ML-r²SCAN+rVV10 with HSE06 band edges predicts that a rhodium atom occupying a scandium lattice site in Sc₂GeTe₄ (Pna2₁, #33) (defect formation energy minimized over growth conditions) (remark: further charges may be stable) has a formation energy with Fermi level in mid gap of 1.04 eV.